{"formula": "Pd2MnGe", "sg": "Fm-3m", "xc": "ML-r2SCAN", "plasma energy ħω_p [eV]": 6.35}
{"formula": "Nb14 Ru1 Zn1", "sg": "P4/mmm, #123", "xc": "ML-r2SCAN", "plasma energy ħω_p [eV]": 5.53}
{"formula": "Al2 Ir1 Mg2 Pt2 Si1", "sg": "I4/mmm, #139", "xc": "ML-r2SCAN", "plasma energy ħω_p [eV]": 5.40}
{"formula": "Ti5Sn3Ru", "sg": "P63/mcm", "xc": "ML-r2SCAN", "plasma energy ħω_p [eV]": 2.23}
{"formula": "Pd1 Sr2", "sg": "C2/m, #12", "xc": "ML-r2SCAN+rVV10", "plasma energy ħω_p [eV]": 2.60}
{"formula": "Al4 Sc2 V3", "sg": "C2/m, #12", "xc": "ML-r2SCAN", "plasma energy ħω_p [eV]": 1.73}
{"formula": "Fe3TcO6", "sg": "P21/c", "xc": "ML-r2SCAN", "plasma energy ħω_p [eV]": 0.68}
{"formula": "Ge1 Li1 Sc1", "sg": "P4/nmm, #129", "xc": "ML-r2SCAN", "plasma energy ħω_p [eV]": 1.11}
{"formula": "Co1 Cu1 Y3", "sg": "P21/m, #11", "xc": "ML-r2SCAN", "plasma energy ħω_p [eV]": 1.81}
{"formula": "Ge2 Pt1 Rh4 Sn3 Sr1", "sg": "P3m1, #156", "xc": "ML-r2SCAN", "plasma energy ħω_p [eV]": 4.39}
{"formula": "B4 Sn2 Zr3", "sg": "P-3m1, #164", "xc": "ML-r2SCAN", "plasma energy ħω_p [eV]": 4.00}
{"formula": "Hf7Al4Ga4Ni14Ag", "sg": "P1", "xc": "ML-r2SCAN", "plasma energy ħω_p [eV]": 2.38}
{"formula": "Au1 In8 Rh2 Ru9 Zr4", "sg": "Pm, #6", "xc": "ML-r2SCAN", "plasma energy ħω_p [eV]": 2.80}
{"formula": "Mg2 Sc3 Si4", "sg": "P-4, #81", "xc": "ML-r2SCAN", "plasma energy ħω_p [eV]": 2.34}
{"formula": "Cu1 Ge1 Sc1", "sg": "P63mc, #186", "xc": "ML-r2SCAN", "plasma energy ħω_p [eV]": 1.70}
{"formula": "Ag1 Au5 Ni2", "sg": "Pbam, #55", "xc": "ML-r2SCAN", "plasma energy ħω_p [eV]": 4.80}
{"formula": "ZrSi4Ag3Mo", "sg": "C2/m", "xc": "ML-r2SCAN", "plasma energy ħω_p [eV]": 3.10}
{"formula": "Au2 Ca1 In1 Si1", "sg": "I-4m2, #119", "xc": "ML-r2SCAN", "plasma energy ħω_p [eV]": 5.66}
{"formula": "Ca1 Si1 Zn6", "sg": "R-3m, #166", "xc": "ML-r2SCAN", "plasma energy ħω_p [eV]": 5.33}
{"formula": "TaV2Pd8", "sg": "C2/m", "xc": "ML-r2SCAN", "plasma energy ħω_p [eV]": 2.14}
{"formula": "Y2Cu2Sn3", "sg": "Cmcm", "xc": "ML-r2SCAN", "plasma energy ħω_p [eV]": 2.62}
{"formula": "Sr3AuIn3", "sg": "C2/m", "xc": "ML-r2SCAN", "plasma energy ħω_p [eV]": 2.88}
{"formula": "Ac1 As1 Na3", "sg": "P4/nmm, #129", "xc": "ML-r2SCAN", "r2SCAN plasma frequency [eV]": 2.89}
{"formula": "Au2 Pt1 Zn3", "sg": "P4/mmm, #123", "xc": "ML-r2SCAN", "plasma energy ħω_p [eV]": 8.11}